Estimated by a model fitted to DFT

[surrogate r2SCAN+rVV10] TiSb2(101)/W2B(001): separation work = 3.67 J m⁻²
[surrogate r2SCAN+rVV10] orthorhombic SrZrO3(001)/Cu3NbSe4(110): separation work = 0.93 J m⁻²
[surrogate r2SCAN+rVV10] Mo5Si3(110)/monoclinic HfO2(10-1) (remark: this method failed a lab check: work of separation): separation work = 1.64 J m⁻²
[surrogate r2SCAN+rVV10] CoSn2(101)/rhombohedral MoS2(0001) (remark: this method failed a lab check: work of separation): separation work = 0.34 J m⁻²
[surrogate r2SCAN+rVV10] CuAu(101)/Au(111): separation work = 2.48 J m⁻²
[surrogate r2SCAN+rVV10] Pm-3m AuZn(111) on Fd-3m PrPt2(100): separation work = 2.85 J m⁻²
[surrogate r2SCAN+rVV10] hexagonal NbN(10-10)/NiAs(10-11): separation work = 1.72 J m⁻²
[surrogate r2SCAN+rVV10] CuPd(110) on a Ta-terminated Ta2N(0001) substrate (remark: this method has passed no lab check, and failed one on pairs that react): ideal work of separation (W_sep) = 5.05 J m⁻²
[surrogate r2SCAN+rVV10] ThRh3(100)/Cs2O(10-14) (remark: this method failed a lab check: work of separation): separation work = 1.39 J m⁻²
[surrogate r2SCAN+rVV10] Cu(111)/SrGa2Te4(110) (remark: this method failed a lab check: work of separation): separation work = 1.41 J m⁻²
[surrogate r2SCAN+rVV10] P63/mmc Ti2InN(0001) on Pm-3n V3Sb(111): separation work = 4.17 J m⁻²
[surrogate r2SCAN+rVV10] Zn(0001) on Ti-ended CaTiO3(010) (orthorhombic perovskite structure) (remark: this method failed a lab check: a work of adhesion's change between two substrates): ideal work of separation (W_sep) = 0.7 J m⁻²
[surrogate r2SCAN+rVV10] Zr5Si3(0001)/MgI2(0001) (remark: this method failed a lab check: work of separation): separation work = 0.52 J m⁻²
[surrogate r2SCAN+rVV10] Pt(001) on a ZrSi(111) substrate (remark: this method has passed no lab check, and failed one on pairs that react): ideal work of separation (W_sep) = 5.13 J m⁻²
[surrogate r2SCAN+rVV10] PtCoO2(01-12)/ThGe(100): separation work = 2.59 J m⁻²
[surrogate r2SCAN+rVV10] P21212 Pd7Se4(100) on Pm-3m PdCu3(100): separation work = 2.8 J m⁻²
[surrogate r2SCAN+rVV10] TmIn3(100)/TaS2(0001): separation work = 1.69 J m⁻²
[surrogate r2SCAN+rVV10] Ga(010) on B-ended MoB2(0001) (rhombohedral MoB2 structure) (remark: this method has passed no lab check, and failed one on pairs that react): ideal work of separation (W_sep) = 2.27 J m⁻²
[surrogate r2SCAN+rVV10] Pbam Pb3O4(100) on Pnma LaYO3(100): separation work = 1.11 J m⁻²
[surrogate r2SCAN+rVV10] AlB2-type YSi2(10-11)/Ag(111): separation work = 1.69 J m⁻²
[surrogate r2SCAN+rVV10] PtIn2(111)/TaSi2(10-10): separation work = 2.16 J m⁻²
[surrogate r2SCAN+rVV10] MoN(10-11)/WC(11-20): separation work = 4.64 J m⁻²
[surrogate r2SCAN+rVV10] HfTe2(0001)/CoAl(110): separation work = 0.89 J m⁻²
[surrogate r2SCAN+rVV10] BiF3(101)/hexagonal CdS(10-10): separation work = 0.62 J m⁻²